Estimates for ideal, clean interfaces

Task: estimate the ML-predicted r2SCAN+rVV10 result for R-3m CuRhO2(10-14) on F-43m InSb(110).
Answer: work per unit area to separate the interface into two free surfaces 1.73 J/m²

Q: What does ML-predicted r2SCAN+rVV10 give for Fm-3m LiBr(110) on P213 RuSi(110)?
A: The work per unit area to separate the interface into two free surfaces is 0.46 J/m².

Task: estimate the ML-predicted r2SCAN+rVV10 result for TiB2(10-12) on BAs(100) (remark: this method failed a lab check: work of separation).
Answer: work per unit area to separate the interface into two free surfaces 3.36 J/m²

Q: What does ML-predicted r2SCAN+rVV10 give for the Mo-ended A15-structured Mo3Si(001)–Al(001) interface (remark: this method has passed no lab check, and failed one on pairs that react)?
A: The reversible work per unit area to separate the interface into two free surfaces is 3.81 J/m².